Surrogate-model predictions

Within ML-r2SCAN+rVV10, I4/mcm CuAl2(211) on Fd-3m HfMo2(100) is found to have a work of separation W_sep of 4.3 J m⁻².
a face-centered cubic Th(100)/hexagonal NbSi₂(0001) stack was studied in ML-r2SCAN+rVV10, where its work of separation W_sep equals 3.04 J m⁻².